Estimates for ideal, clean interfaces

{"formula": "P6/mmm ScB2(10-11) on F-43m GaN(110)", "xc": "surrogate r2SCAN+rVV10", "remark": "this method failed a lab check: work of separation", "work of separation [J/m^2]": 2.82}
{"formula": "Im-3m Li (110) deposited on Pm-3n W (110)", "xc": "surrogate r2SCAN+rVV10", "work of separation [J/m^2]": 2.4}
{"formula": "Pm-3m LuPd(100) on P63/mmc Ti3Al(0001)", "xc": "surrogate r2SCAN+rVV10", "work of separation [J/m^2]": 3.48}
{"formula": "Pm-3m ScAl3 (111) deposited on Pm-3m ScRh3 (111)", "xc": "surrogate r2SCAN+rVV10", "work of separation [J/m^2]": 4.48}
{"formula": "Ta (110)/MoC (10−11)", "xc": "surrogate r2SCAN+rVV10", "remark": "this method has passed no lab check, and failed one on pairs that react", "work of separation [J/m^2]": 5.15}
{"formula": "Cmce LaOS (201) deposited on F-43m AlSb (110)", "xc": "surrogate r2SCAN+rVV10", "work of separation [J/m^2]": 1}
{"formula": "P-3m1 La2O3 (01-11) deposited on R-3m NaN3 (01-12)", "xc": "surrogate r2SCAN+rVV10", "work of separation [J/m^2]": 0.57}
{"formula": "Pm-3m MgPd (110) deposited on I4/mmm TiGa3 (112)", "xc": "surrogate r2SCAN+rVV10", "work of separation [J/m^2]": 2.43}